Estimated by a model fitted to DFT

ML-r2SCAN+rVV10 gives a P4/mmm K2PdCl4(001)/Pa-3 MgTe2(100) stack a work of separation W_sep of 0.2 J/m2.
ML-r2SCAN+rVV10 predicts that a Cmc21 WP2(111)/Pm-3m MgPd(111) stack has a work of separation W_sep of 2.5 J/m2.